None of the values below was calculated or measured; each is a machine-learned estimate of what the named method would yield. Some random noise has been added.

With estimated HSE06, the neutral complex binding energy for Sn substituting for Si directly beside a single H atom replacing Si in SiGe, ordered as zinc blende (the real alloy is random) is 0.64 eV.
Estimated r2SCAN segregation energy (dopant energy at the best interface site minus that inside the semiconductor) for one N atom in place of a host Si atom sitting between the Rh2Si (Co2Si type) film and the Si(111) surface (remark: an idealized interface): -1.8 eV.
Estimated HSE06 puts the defect-defect binding energy for a pair of adjacent defects in SnO2 (P42/mnm) comprising Fe at an interstitial site and one Au atom in an interstitial position (remark: all defects neutral) at about 1.0 eV.
If estimated r2SCAN is used for the B_i defect at an interface site in the amorphous HfSiO4/Si(001) stack (remark: an idealized interface; a learned potential made the glass), the resulting segregation energy (negative when the best interface site is more stable than a site inside the semiconductor) is about -1.0 eV.
When Co at an interstitial site immediately neighbouring one Br atom in place of a host O atom in rock-salt MgO is treated with estimated HSE06, the binding energy (cost of moving the two defects far apart, all species neutral) is 0.9 eV.
Density functional theory with estimated HSE06 puts the pair binding energy (neutral charge states, negative if unbound) for Re substituting for Si in the first coordination shell of Cr occupying one Si site in SiGe at 0.2 eV.
Checked the estimated HSE06 neutral binding energy (referenced to the two isolated neutral defects, positive if pairing is favoured) for β-Ga2O3 containing a vacant Ga site and a single Mo atom replacing Ga as nearest neighbours and got about 2.9 eV.
We consider interstitial S in the first coordination shell of the In monovacancy in bixbyite In2O3 (remark: all defects neutral), for which the estimated HSE06 defect-defect binding energy is about 7.2 eV.
In this work, the interfacial work of separation for Sr(111) deposited over 13.4 H atoms per square nanometre on Al-ended Ti2AlC(0001) (211 MAX structure) (remark: this method has passed no lab check, and failed one on pairs that react) at the estimated r2SCAN+rVV10 level is 0.9 J/m².
Result for Sr(111) on TaN-ended Ta2N(-12-11) (ε-Fe2N structure) with H at a coverage of 1.86 ML where the two meet (remark: not checked against measurements), estimated r2SCAN level, relaxed film-substrate work of separation: 1.42 J/m².
Going by estimated r2SCAN, the work of separation after relaxation for the Ru(0001)/Ti-ended tetragonal perovskite-type PbTiO3(100) interface after the addition of Mn at an areal density of 13.0 nm^-2 (remark: not checked against measurements) should be 2.2 J/m².
